Estimates for ideal, clean interfaces

I4/m Zr5Te4(100) deposited on Fd-3m MgSc2S4(110); estimated r2SCAN+rVV10 (remark: this method failed a lab check: work of separation); W_sep 0.72 J/m2
Im-3m V(100) deposited on Pm-3m BaMoO3(100); estimated r2SCAN+rVV10; W_sep 3.95 J/m2
Pm-3m Ti3InN(110) deposited on Fd-3m MgRh2O4(110); estimated r2SCAN+rVV10 (remark: this method failed a lab check: work of separation); W_sep 5.55 J/m2
I4/m Nb5Se4(100) deposited on Fm-3m Co2MnSi(110); estimated r2SCAN+rVV10; W_sep 1.24 J/m2
Pm-3m YMg(110) on Cmcm TaB(111); estimated r2SCAN+rVV10; W_sep 3.12 J/m2
KTaO3(110)–Ti(0001) interface; estimated r2SCAN+rVV10 (remark: this method failed a lab check: a work of adhesion's change between two substrates); W_sep 2.38 J/m2
P63/mmc Ti(0001) on Fm-3m K2Se(111); estimated r2SCAN+rVV10 (remark: this method failed a lab check: work of separation); W_sep 0.72 J/m2
Cmcm Nb2B3(010) deposited on R-3m RbLuO2(0001); estimated r2SCAN+rVV10 (remark: this method failed a lab check: work of separation); W_sep 0.35 J/m2
P63/mmc Hf(10-11) deposited on I-4 ZnIn2Se4(100); estimated r2SCAN+rVV10 (remark: this method failed a lab check: work of separation); W_sep 2.2 J/m2
I4/mcm Mo5Si3(110) deposited on Fm-3m KI(100); estimated r2SCAN+rVV10 (remark: this method failed a lab check: work of separation); W_sep 0.51 J/m2
P42/mcm AgTaF6(001) on I41/amd YVO4(110); estimated r2SCAN+rVV10; W_sep 0.49 J/m2
Pm-3m TiRu(111) on P63mc Ru7B3(0001); estimated r2SCAN+rVV10; W_sep 5.06 J/m2
R-3m PdCoO2(01-12) on Pna21 BiInO3(010); estimated r2SCAN+rVV10 (remark: this method failed a lab check: work of separation); W_sep 1.93 J/m2
P-6m2 GaSe(0001) deposited on P4/nmm BaHI(001); estimated r2SCAN+rVV10; W_sep 0.17 J/m2
P-6m2 MoP(10-11) on P42/mnm TaO2(100); estimated r2SCAN+rVV10; W_sep 1.78 J/m2
Im-3m Li(110) on C2/c LaNbO4(110); estimated r2SCAN+rVV10 (remark: this method failed a lab check: work of separation); W_sep 1.17 J/m2